These calculated values have been blurred a little, so none is exact.

The approximate HSE06 prediction for the E_bind for neutral pair from neutral constituents (energy released on pairing) of Re on Mo's site next to a vacancy of Mo in 2H-MoS2 (P63/mmc) (remark: the donor level of Re_Mo is probably too deep) is 1.3 eV.
For a complex of hydrogen at an interstitial site and hydrogen at an interstitial site (H_i–H_i) in anatase O2Ti, the approximate HSE06 E_bind for neutral pair from neutral constituents (energy released on pairing) is about 0.06 eV.
For F on O's site next to a vacancy of O in MgO (Fm-3m), the E_bind for neutral pair from neutral constituents (energy released on pairing) expected from approximate HSE06 is about -0.26 eV.
This section concerns a complex of lutetium incorporated on the hafnium sublattice and silicon incorporated on the hafnium sublattice (Lu_Hf–Si_Hf) in monoclinic HfO2 (P21/c, #14), whose E_bind for neutral pair from neutral constituents (energy released on pairing) in approximate HSE06 is 0.6 eV.
The approximate HSE06 value of the E_bind for neutral pair from neutral constituents (energy released on pairing) for a complex of arsenic incorporated on the silicon sublattice and phosphorus incorporated on the carbon sublattice (As_Si–P_C) in 4H-CSi (remark: As_Si–P_C(0) can rearrange into a lower defect) is 0.61 eV.
Evaluating the E_bind for neutral pair from neutral constituents (energy released on pairing) for a complex of oxygen incorporated on the nitrogen sublattice and hydrogen at an interstitial site (O_N–H_i) in c-BN with approximate HSE06 gives 3.7 eV.
In approximate HSE06, the E_bind for neutral pair from neutral constituents (energy released on pairing) associated with a complex of chlorine incorporated on the oxygen sublattice and a zirconium monovacancy (Cl_O–V_Zr) in m-O2Zr (remark: Cl_O–v_Zr(0) can rearrange into a lower defect; the host may rearrange around Cl_O–v_Zr(0); Cl_O–v_Zr can rearrange into a lower defect; the host may rearrange around v_Zr(0); v_Zr can rearrange into a lower defect) is about 5.2 eV.
In the approximate HSE06 description of C on As's site next to Si on Al's site in zinc-blende AlAs (F-43m), the E_bind for neutral pair from neutral constituents (energy released on pairing) is about 2.28 eV.
If you need the E_bind for neutral pair from neutral constituents (energy released on pairing) for a complex of a nitrogen-on-boron antisite and a boron monovacancy (N_B–V_B) in h-BN (P63/mmc, #194) (remark: v_B can rearrange into a lower defect), approximate HSE06 gives about 3.2 eV.
Modelling a complex of boron incorporated on the gallium sublattice and fluorine incorporated on the nitrogen sublattice (B_Ga–F_N) in wurtzite GaN (P63mc, #186) with approximate HSE06, one finds that the E_bind for neutral pair from neutral constituents (energy released on pairing) is about 1.40 eV.
For La on Sr's site next to Sc on Ti's site in tetragonal SrTiO3 (I4/mcm) (remark: sensitive to the host's soft mode; the perfect host can distort, which the reference lacks), the E_bind for neutral pair from neutral constituents (energy released on pairing) at the approximate HSE06 level of theory is 2.8 eV.
Approximate HSE06 | a complex of strontium incorporated on the hafnium sublattice and fluorine at an interstitial site (Sr_Hf–F_i) in monoclinic HfO2 (P21/c, #14) (remark: Sr_Hf–F_i(0) can rearrange into a lower defect; the host may rearrange around Sr_Hf–F_i(0); Sr_Hf–F_i can rearrange into a lower defect; the host may rearrange around Sr_Hf(0); the host may rearrange around F_i(0); F_i can rearrange into a lower defect) | E_bind for neutral pair from neutral constituents (energy released on pairing) | 1.23 eV
If you need the E_bind for neutral pair from neutral constituents (energy released on pairing) for C on Si's site next to interstitial K in alpha-quartz SiO2 (P3221), approximate HSE06 gives about 2.6 eV.
In the case of Ca on Hf's site next to interstitial F in monoclinic HfO2 (P21/c) (remark: Ca_Hf–F_i(-1) can rearrange into a lower defect; the host may rearrange around Ca_Hf–F_i(-1); Ca_Hf–F_i can rearrange into a lower defect; the host may rearrange around Ca_Hf(0); the host may rearrange around F_i(0); F_i can rearrange into a lower defect), the E_bind for neutral pair from neutral constituents (energy released on pairing) from approximate HSE06 is about 0.58 eV.
